Compound, Space group, Method, Abbe number (νd)
PrIO5, #15, ML-r2SCAN shifted to the HSE06 gap, 29
Mg2Zn2Ta2O9, P-3c1, ML-r2SCAN shifted to the HSE06 gap, 40
Tl2SrTa2O7, C2/m, ML-r2SCAN+rVV10 shifted to the HSE06 gap, 22
CdAl2Se2S2, Cccm, ML-r2SCAN+rVV10 shifted to the HSE06 gap, 17
Cs4Na2Cr2FeF15, P1, ML-r2SCAN+U shifted to the HSE06 gap, 60
Cs2CuI4Cl2, #12, ML-r2SCAN+rVV10 shifted to the HSE06 gap, 7
TlSrPS4, #62, ML-r2SCAN+rVV10 shifted to the HSE06 gap, 16
MgMn2Sb4O12, P1, ML-r2SCAN+U shifted to the HSE06 gap, 20
C16H13Cl4N, #2, ML-r2SCAN+rVV10 shifted to the HSE06 gap, 21
KRb2MoBr6, P1, ML-r2SCAN+U+rVV10 shifted to the HSE06 gap, 20
HfGeVO6, #102, ML-r2SCAN+U shifted to the HSE06 gap, 23
YCrF6, #148, ML-r2SCAN shifted to the HSE06 gap, 76
Cs3KTe2O2F8, #198, ML-r2SCAN+rVV10 shifted to the HSE06 gap, 45
KTl3Zn2B4O10, #1, ML-r2SCAN shifted to the HSE06 gap, 23
NaLiSn2Cl6, #146, ML-r2SCAN+rVV10 shifted to the HSE06 gap, 19
Li4Fe3GaO8, R-3m, ML-r2SCAN shifted to the HSE06 gap, 20